Properties predicted by machine learning (not calculations).

[ML-r²SCAN] Pd3Be on amorphous Al2O3 with 7 O/nm² between them (remark: a learned potential made the glass): work of separation W_sep without relaxation = 2.75 J/m2